ML-DFT (r2SCAN) predicts that TiMnTl [I4/mmm] has a product of resistivity and electron mean free path along the most favourable axis of 11 ×10⁻¹⁶ Ω m².